Values estimated by a neural network for known or invented materials

- a-HfO2 on top of GaAs: ML-r2SCAN with hybrid band edges, after melting in r2SCAN (remark: this method failed a lab check) Ec(HfO2) - Ec(GaAs) 2.07 eV
- Cu3Au(111) deposited on TiAl-terminated Ti3AlN(001) (antiperovskite structure): ML-r2SCAN+rVV10 (remark: this method failed a lab check) ideal work of separation 3.15 J/m^2
- non-crystalline Ga0.98Sn0.02OxNy (N/(N+O) = 0.16): ML-r2SCAN+rVV10 (remark: a learned potential made the glass) dens. 5.32 g cm⁻³
- a-Y0.8Sc0.2O1.5 on top of GaN: ML-r2SCAN with hybrid band edges (remark: a learned potential made the glass; this method failed a lab check) Ec(Y0.8Sc0.2O1.5) - Ec(GaN) 1.43 eV
- K2LiTiAs2 (Ibam): ML-r2SCAN and r2SCAN+rVV10 electronic part of the relative permittivity (εel) 6.47
- Sm3VO7 (1 0 0) (C2/m): ML-DFT (r2SCAN) (remark: 4f levels left out) IP 5.50 eV
- non-crystalline Hf0.58Y0.33Al0.09OxNy (N/(N+O) = 0.19): ML-r2SCAN with HSE06's shift (remark: a learned potential made the glass; this method failed a lab check) predicted Eg (Tauc) 4.01 eV
- HfCoBi (1 0 0) (F-43m), from the bulk band edges: ML-hybrid DFT (HSE06) IP 4.19 eV